Surrogate-model predictions

formula; symmetry; case; functional; result
monoclinic HfO2; -; Nb atom occupying a Hf site beside Li in place of one Hf atom; ML-estimated HSE06; neutral complex dissociation energy 3.09 eV
theta-Al2O3; C2/m; Mg substituting for Al paired with Zn at a site normally held by Al at nearest-neighbour distance; estimated HSE06; binding energy (positive if they attract) (between neutral defects) 0.47 eV
4H-SiC; -; Al on Si's site next to Zn on Si's site; surrogate HSE06; complex binding energy with E_F at the valence band's top 0.23 eV
molybdenite (MoS2); P63/mmc; Re on Mo's site next to interstitial C; estimated HSE06; energy gain upon Re_Mo(0) + C_i(0) → Re_Mo–C_i(0) 0.77 eV
silicon; -; single In atom replacing Si as a nearest neighbour of one Zn atom in place of a host Si atom; ML-HSE06; binding energy (positive if they attract) (In_Si(0) + Zn_Si(+1) → In_Si–Zn_Si(+1)) 1.47 eV
bulk 2H-WS2; -; nearest-neighbor pair of interstitial F and F replacing a S atom; ML-predicted HSE06; binding energy for all-neutral constituents 2.06 eV
hexagonal GaN; -; N_i interstitial beside Hf substituting for Ga; ML-HSE06; binding energy at E_F = the conduction band's bottom 1.47 eV
quartz (SiO2); P3221; Ca_Si-F_O pair; estimated HSE06; binding energy (positive if they attract) (between neutral defects) 6.41 eV
zinc-blende SiGe; F-43m; As_Si-O_Ge complex, an ordered alloy; surrogate HSE06; complex binding energy for total charge 0 1.4 eV
C; Fd-3m; missing C atom beside Cl in place of one C atom; estimated HSE06; binding energy when E_F lies at mid-gap 8.63 eV
hafnon (HfSiO4); -; complex of Mn replacing a Si atom and substitutional Sr on the Si sublattice; ML-predicted HSE06; charge-conserving binding energy for Mn_Si(+1) + Sr_Si(0) → Mn_Si–Sr_Si(+1) 0.81 eV
α-quartz GeO2; -; Ta occupying one Ge site and the Si-on-Ge substitution on neighbouring sites; surrogate HSE06; binding energy (positive if they attract) (between neutral defects) 0.11 eV